These calculated values have been blurred a little, so none is exact

We ran approximate HSE06 on boron substituting for silicon adjacent to arsenic substituting for silicon (BSi–AsSi) in 4H-silicon carbide (P6$_{3}$mc) and found that its binding energy (positive if they attract) (between neutral defects) is 3.51 eV.

We ran approximate HSE06 on nitrogen substituting for arsenic adjacent to boron substituting for gallium (NAs–BGa) in zinc-blende gallium arsenide and found that its binding energy (positive if they attract) (between neutral defects) is -0.81 eV.

When an oxygen interstitial adjacent to a hydrogen interstitial (O$_\text{i}$–H$_\text{i}$) in germanium-I is calculated with approximate HSE06, the binding energy (positive if they attract) (H_i(+1) + O_i(0) → H_i–O_i(+1)) is 1.36 eV.

We ran approximate HSE06 on phosphorus substituting for nitrogen adjacent to cadmium substituting for gallium (PN–CdGa) in wurtzite gallium nitride (P6$_{3}$mc) (remark: Cd_Ga–P_N(+5) can rearrange into a lower defect; Cd_Ga–P_N(+5) may not be converged; Cd_Ga–P_N can rearrange into a lower defect) and found that its binding energy (positive if they attract) (Cd_Ga(+1) + P_N(+1) + 3 h⁺ → Cd_Ga–P_N(+5)) is 2.79 eV.